Machine-learning estimates, not calculations

Q: What does surrogate r2SCAN+rVV10 give for Pt3Si(10-1)/PrPt2(110)?
A: The interface separation energy is 3.84 J m⁻².

Task: estimate the surrogate r2SCAN+rVV10 result for Nb5Ge3(110)/Mo3Ge(100).
Answer: interface separation energy 4.58 J m⁻²

Q: What does surrogate r2SCAN+rVV10 give for Ta3B2(100)/YSe(100)?
A: The interface separation energy is 1.95 J m⁻².

Q: What does surrogate r2SCAN+rVV10 give for CoB(210)/Au(110)?
A: The interface separation energy is 2.7 J m⁻².